Estimates, from a fitted model

For each compound: ML-estimated ΔH_f [eV/atom]; ML-estimated thermal conductivity λ [W/(m K)]; ML-estimated melting point [K]
Sm2Hf2O7 = -3.84 1.96 2600
La₀.₅₅Y₀.₄₅H₃ = -0.62 3.72 1300
In₂Yb = -0.50 9.9 1300
LuO₂ = -3.35 6.8 2400
EuH₃ = -0.55 4.91 960
P₂OF₄ = -2.36 1.58 280
Hg₀.₈Pb₀.₂Br = -0.60 0.323 560
NiLa₂ = -0.22 2.99 910
Ir₃Al = -0.47 21.9 2100
Ba₂O₃ = -2.45 1.62 1600
ZnLi₂F₄ = -2.98 2.85 950
Fm-3m K2TiBr6 = -1.69 0.61 830
RbIBr₂ = -1.12 0.500 520
LiNO₂ = -1.00 2.54 520
CaIN = -1.15 2.59 960
Al₂K₂ = -0.01 6.9 740
Sm₂OS₂ (P2₁/c, No. 14) = -2.94 2.16 1900
Ca₆Tm = -0.01 59 970
NbAl₁.₈₆Ni₀.₁₄ = -0.45 10.2 1800
PdAl₁₂Ho₄ = -0.51 26.7 1500
P₃O₄ (C2/m, No. 12) = -1.96 5.4 530
P63/mcm Y5As3 = -1.37 3.22 2300
CrSn₂Se₅ (P2₁/c, No. 14) = -0.52 1.08 1000
NiH6TeO7 = -1.12 2.02 750
Cmce Sr5S3O14 = -2.70 1.81 1500
BaLi₂O₂ = -2.39 2.80 1600
Sn₂Be₃Na₇F₁₇ = -2.99 1.17 790
WSr₃Cl₂O₅ = -2.91 1.45 1600
SBr₄ = -0.13 0.98 310
OI = -0.22 2.23 460
Al₅Fe₁₂ (R3, No. 146) = -0.21 32.9 1600
Hg₃SnCuF₁₂ = -1.93 0.95 790